Surrogate-model predictions

At the estimated r²SCAN+rVV10 level, Li2Se(110) [Fm-3m] on top of RbHoS2(10-14) [R-3m] shows an ideal work of separation (W_sep) of 0.58 J/m².
According to estimated r²SCAN+rVV10, Mo3Ge(100) [Pm-3n] on top of Mg2Sn(110) [Fm-3m] (remark: this method failed a lab check: work of separation) has an ideal work of separation (W_sep) of 2.12 J/m².